Estimates from a network trained on simulations for real and hypothetical materials (not simulated directly)

ML-r2SCAN+SOC run on CaAgOF (P1̄) finished: r2SCAN gap with the coupling = 1.73 eV
ML-HSE06+SOC run on In₀.₅Al₀.₁₈₇₅Ga₀.₃₁₂₅As/CdMgS (Cd content 43.75%) heterojunction, (001) orientation, at the in-plane lattice constant of InP finished: predicted second layer's gap = 3.05 eV
ML-DFT-r2SCAN run on SrTiAlSnAu (C222) finished: interband ε2 (0.5 eV) = 24.6
ML-r2SCAN+rVV10 run on ZrNbV₄Ge₂S₁₇ (C2/m) finished: sunlight absorbed by an opaque piece = 67.2 %
ML-DFT-r2SCAN run on SrMgGe₄ (Immm) finished: hydrostatic bulk modulus = 53 GPa
ML-DFT-r2SCAN run on Nd₂Pd₃Ge₅ (Ibam) finished: rms Fermi velocity = 5.21 ×10⁵ m/s
ML-r2SCAN+rVV10 run on Y2RhSn (R-3m) finished: states at Fermi level with spin-orbit coupling = 0.483 per eV per atom
ML-r2SCAN shifted to the HSE06 gap run on SrVOF5 (Pbcm) finished: efficiency of an ideal solar cell 0.5 μm thick by direct absorption = 0.0 %
ML-r2SCAN+SOC run on C₁₃H₉Ge₂O₃ReSe (P1̄) finished: conduction spin splitting coefficient α = 0.0000 eV Å
ML-DFT-r2SCAN run on Au₃ZnGa₃ (P6₃/m) finished: least unscreened plasma energy over polarisations = 5.14 eV
ML-DFT-r2SCAN run on ZnFeCuNi2 (P2/m) finished: colour CIELAB (L*) = 81.8
ML-DFT-r2SCAN run on Sr2NiAg (P21/m) finished: elastic constant (C66) = 18.8 GPa
ML-DFT-r2SCAN run on Ti₂NbFe (P4/mmm) finished: permittivity at 633 nm (ε2) = 26.8
ML-DFT-r2SCAN run on Y₈NSe₃S₃ (R3̄m) finished: longitudinal sound speed = 5.48 km/s
ML-DFT-r2SCAN run on Pb₂GaSb₃ (P6₃/mmc) finished: interband ε2 (1.25 eV) = 44.7
ML-r2SCAN+U run on BaBiCrO₄ (I4mm) finished: widest phonon gap = 13 cm-1
ML-r2SCAN shifted to the HSE06 gap run on Li₂AgVTe₄ (Pmn2₁) finished: refractive index at long wavelengths = 2.94
ML-r2SCAN+rVV10 run on Sm₆O₃S₆ (P6₃/m) finished: vibrational free energy (600 K) = -121 meV/atom
ML-DFT-r2SCAN run on HfCu₅C₄ (C2/m) finished: predicted band gap with spin-orbit coupling = 0.01 eV
ML-r2SCAN with HSE06's shift run on amorphous Ta₅₀H₂₈P₂₂ (2.004 g/cm3) (remark: a learned potential made the glass; this method failed a lab check) finished: refractive index at 633 nm = 2.571
ML-DFT-r2SCAN run on Ba₅La₆SnGe₁₉ (P3̄m1) finished: sunlight absorbed by an opaque piece = 47.0 %
ML-DFT-r2SCAN run on MnZn5Ga7 (Imm2) finished: cohesive energy = 2.28 eV/atom
ML-r2SCAN+rVV10 shifted to the HSE06 gap run on Ag₂Mn₃Br₈ (C2/m) finished: birefringence at long wavelengths = 0.031
ML-r2SCAN+rVV10 run on CaP₂Se₆ (R3), at 300 K finished: median speed (heat carriers) = 1.47 km/s